Predictions of a model fitted to DFT for possibly hypothetical materials.

Calculations on Fe73Hf6Zr3B18 amorphous alloy with ML-DFT-r2SCAN (remark: a learned potential made the glass) yield a mean coordination of 12. With ML-DFT-r2SCAN, we obtain for HfNiSnY (P4mm, No. 99) an elastic constant (C11) of 157 GPa. Calculations on the rhombohedral KPrO2 (10-14)/cubic MgRh2O4 (110) interface with ML-r2SCAN+rVV10 with HSE06 band edges (remark: 4f levels left out) yield a conduction offset (film less substrate) of 1.3 eV. With ML-DFT-r2SCAN, we obtain for AsCo2La4N3Se (I-4m2, No. 119) an isochoric specific heat at 298 K of 0.29 J/(g K). With ML-DFT-r2SCAN, we obtain for Cu5O9OsSr (P2/m, No. 10) a mean field temperature of 273 K. Calculations on BiILa8Mg2O12 (P4mm, No. 99) with ML-DFT-r2SCAN yield a widest phonon gap of 3 cm-1. Calculations on Ag (111) on top of S-terminated Ti2SC (0001) (211 MAX type) with ML-r2SCAN+rVV10 (remark: this method failed a lab check) yield a work of adhesion (at most twice the metal's surface energy) of 1.5 J/m². Calculations on Ni2Ti4Zr (R3, No. 146) with ML-DFT-r2SCAN yield a unscreened plasma energy of free electrons of 2.0 eV.